Predictions of a model fitted to DFT for known or invented materials.

| Formula | Space group | System | Functional | Remark | E_vac − E_VBM [eV] |
|---|---|---|---|---|---|
| Cu2NiO2 | C2/c | (20-1) face, from the bulk band edges | ML-HSE06 | - | 5.67 |
| Mg2V3O8 | C2/m | (100) face, from the bulk band edges | ML-HSE06 | - | 5.35 |
| Cu2CdSiTe4 | I-42m | (001) face, from the bulk band edges | ML-r2SCAN+rVV10 | - | 4.62 |
| Ga2Se3 (gallium(III) selenide) | P61 | (11-20) face, from the bulk band edges | ML-HSE06 | - | 6.17 |
| Li6RuH8 | Fm-3m | (311) face, from the bulk band edges | ML-r²SCAN | - | 4.04 |
| Sr2VMoO6 | Fmm2 | (113) face, from the bulk band edges | ML-HSE06 | - | 4.47 |
| GaP (gallium phosphide) | F-43m | (100) face, from the bulk band edges | ML-r²SCAN | - | 5.07 |
| Rb3Mg2BrCl6 | P4/mmm | (106) face, from the bulk band edges | ML-HSE06 | - | 7.18 |
| GdTaO4 | C2/c | (110) surface, from the bulk band edges | ML-HSE06 | - | 6.23 |
| NiSO4 (nickel(II) sulfate) | Cmcm | (112) face, from the bulk band edges | ML-r2SCAN+U | - | 8.35 |
| MgNiInTaO6 | R3 | (0001) face, from the bulk band edges | ML-r²SCAN | - | 5.80 |
| Ca2As2O7 (calcium pyroarsenate) | P21/c | (11-3) face, from the bulk band edges | ML-r²SCAN | - | 7.60 |
| AgCuAl2S4 | Pc | (013) face, from the bulk band edges | ML-HSE06 | - | 6.46 |
| Sc4N2Te2S | C2/m | (100) face, from the bulk band edges | ML-r²SCAN | - | 4.70 |
| KLi3Ti2F12 | P312 | (2-1-12) surface, from the bulk band edges | ML-HSE06 | - | 10.83 |
| Sr2Nb2O7 (strontium pyroniobate) | C2/m | (10-1) face, from the bulk band edges | ML-r²SCAN | - | 7.22 |
| NaHgF3 | Pnma | (013) face, from the bulk band edges | ML-r²SCAN | - | 7.11 |
| K2SnAs4 | Pnma | (101) face, from the bulk band edges | ML-HSE06 | - | 3.64 |
| spinel nickel germanate | - | (111) face, from the bulk band edges | ML-r2SCAN+U | - | 4.75 |
| Cd5SeS4 | I-4m2 | (100) surface, from the bulk band edges | ML-r2SCAN+rVV10 | - | 6.18 |
| BaCuCoF6 | C2 | (10-2) face, from the bulk band edges | ML-HSE06 | - | 7.08 |
| SrGd2O4 | Pnma | (001) surface, from the bulk band edges | ML-HSE06 | - | 6.20 |
| BaSrCeHfO6 | P-1 | (001) surface, from the bulk band edges | ML-r2SCAN+rVV10 | - | 4.68 |
| CuNiCoSnS4 | P2 | (10-3) surface, from the bulk band edges | ML-HSE06 | - | 6.04 |
| Ba2InTaO6 | P21/c | (10-1) surface, from the bulk band edges | ML-r²SCAN | - | 6.35 |
| TlNdO2 | R-3m | (10-110) surface, from the bulk band edges | ML-r2SCAN+rVV10 | 4f levels left out | 4.38 |
| CaMn2GeN4 | P21/c | (111) face, from the bulk band edges | ML-HSE06 | - | 4.67 |
| Mn(OH)F | P-3m1 | (01-12) face, from the bulk band edges | ML-r2SCAN+U | - | 4.97 |
| SrPr2ZnO5 | I4/mcm | (102) face, from the bulk band edges | ML-HSE06 | 4f levels left out | 5.30 |
| SrErCuS3 | Cmcm | (001) face, from the bulk band edges | ML-r²SCAN | 4f levels left out | 4.80 |
| Gd2HfO5 | Pnma | (210) surface, from the bulk band edges | ML-r²SCAN | - | 6.43 |
| Mg3ZrO5 | C2/m | (40-1) face, from the bulk band edges | ML-HSE06 | - | 6.69 |